Machine-learning estimates for real and hypothetical materials (not simulated directly):

When amorphous aluminum oxynitride (N/(N+O) = 0.7) is calculated with ML-r2SCAN+rVV10 (remark: a learned potential made the glass), the formation energy relative to the pure elements is -1.87 eV/atom.
When amorphous Ge0.34Si0.27Te0.18S0.21 is calculated with ML-r2SCAN+D3 (remark: a learned potential made the glass), the estimated gap without tail states is 1.32 eV.
We ran ML-DFT (r2SCAN) on monoclinic ScMnLa2S6 (10-2) (space group P2_1/c) (from the bulk band edges) and found that its IP is 5.50 eV.
We ran ML-r2SCAN+D3 on amorphous Si16Se60Te24 (remark: a learned potential made the glass) and found that its energy of formation (E_form) is -0.14 eV/atom.
We ran ML-DFT (r2SCAN) on hexagonal Sn2PdSc6 (space group P-62m) and found that its ΔHf is -0.63 eV/atom.
We ran ML-DFT (r2SCAN) on amorphous SiO2/HfO2 with a mixed-oxide dipole layer (75% Gd, 25% Be) (remark: a learned potential made the glass; this method failed a lab check; the HfO2 is largely crystalline) and found that its ΔVT is -0.352 V.
When the CdSTe (Te content 75%)–ZnMgTe (Zn content 37.5%) heterointerface, strained to GaAs (001) is calculated with ML-HSE06 + spin-orbit coupling (remark: this method failed a lab check), the band offset CBM(second layer) − CBM(first layer) is 0.79 eV.
We ran ML-r2SCAN+rVV10 on monoclinic AgNaGeS3 (space group Cc) and found that its shear modulus G is 11.8 GPa.